These calculated values have been blurred a little, so none is exact.

Density functional theory with approximate HSE06 puts the segregation energy (from the interior of Ge) for thallium occupying Ge or Si lattice sites at the interface of germanium on (001)-oriented silicon (areal density 1.69 × 10¹⁴ cm⁻²) at 0.1 eV.
Question: For Al on Hf's site next to a vacancy of O in HfO2 (Pca21), what is the transition level above valence band (+2/+1) in approximate r2SCAN? Answer: about -0.5 eV.
Note on C incorporated on Ge or Si sites at the boundary between the Si0.5Ge0.5 layer and the underlying Si(111) (areal density 1.95 × 10¹⁴ cm⁻²) (remark: the alloy is an ordered stand-in): energy relative to the main interface site (in place of Si, in the first atomic layer of Si0.5Ge0.5) with approximate r2SCAN is about 0.05 eV.
Next is interfacial Sc occupying Al or Ga lattice sites in the AlAs/GaAs(001) heterostructure (areal density 1.56 × 10¹⁴ cm⁻²), where approximate r2SCAN puts the segregation energy (from the interior of AlAs) at 0.09 eV.
As for the B-doped W Σ19(116) grain boundary (interstitial site 1), the segregation energy per defect with approximate r2SCAN comes out at about -4.5 eV.
Going by approximate r2SCAN with HSE06 band edges, the hole barrier for Ni3Ir on top of HfO2 (remark: a learned potential made the glass; doubtful) should be 3.3 eV.
